Estimated by a model fitted to DFT

ML-predicted r²SCAN+rVV10 run on tetragonal CoGa3(111) deposited on hexagonal CdSe(0001)A (remark: this method failed a lab check: work of separation) finished: work of separation = 1.25 J/m²
ML-predicted r²SCAN+rVV10 run on Fm-3m Co2MnGa(110) on P63/mmc K3P(10-10) (remark: this method failed a lab check: work of separation) finished: work of separation = 0.72 J/m²
ML-predicted r²SCAN+rVV10 run on D03 LaMg3(100) deposited on fluorite-type PtIn2(111) finished: work of separation = 2.04 J/m²
ML-predicted r²SCAN+rVV10 run on L12 HfIr3(111) deposited on orthorhombic SrZnO2(001) (remark: this method failed a lab check: work of separation) finished: work of separation = 2.21 J/m²
ML-predicted r²SCAN+rVV10 run on CrB-type NiB(010) deposited on cubic CdF2(110) (remark: this method failed a lab check: work of separation) finished: work of separation = 0.9 J/m²
ML-predicted r²SCAN+rVV10 run on β-KBiS2(11-20) deposited on hexagonal CdSe(10-10) finished: work of separation = 0.46 J/m²
ML-predicted r²SCAN+rVV10 run on Ni(001) on polar orthorhombic hafnia-type ZrO2(110) (remark: this method failed a lab check: a work of adhesion's change between two substrates) finished: work of separation = 2.09 J/m²
ML-predicted r²SCAN+rVV10 run on cubic ScPd3(100) deposited on cubic HoTe(100) finished: work of separation = 2.41 J/m²
ML-predicted r²SCAN+rVV10 run on Im-3m V(100) on P63/mmc Ti2GaC(0001) finished: work of separation = 3.84 J/m²
ML-predicted r²SCAN+rVV10 run on tetragonal CuAl2(110) deposited on tetragonal Fe2B(101) finished: work of separation = 3.27 J/m²
ML-predicted r²SCAN+rVV10 run on Au(111) on CoSi2(110) (remark: this method has passed no lab check, and failed one on pairs that react) finished: work of separation = 2.52 J/m²
ML-predicted r²SCAN+rVV10 run on orthorhombic Pd2B(110) deposited on hexagonal TiB2(0001) finished: work of separation = 4.31 J/m²
ML-predicted r²SCAN+rVV10 run on tetragonal TiAl3(001) deposited on scheelite-type CaZnF4(001) (remark: this method failed a lab check: work of separation) finished: work of separation = 1.21 J/m²
ML-predicted r²SCAN+rVV10 run on body-centered tetragonal In(001) deposited on trigonal Nd2O2Se(01-11) (remark: this method failed a lab check: work of separation) finished: work of separation = 0.53 J/m²
ML-predicted r²SCAN+rVV10 run on orthorhombic Ru5Si3(110) deposited on fcc Al(110) finished: work of separation = 4.35 J/m²
ML-predicted r²SCAN+rVV10 run on Fm-3m ThN(100) on I4/m Ba2CaWO6(001) (remark: this method failed a lab check: work of separation) finished: work of separation = 1.84 J/m²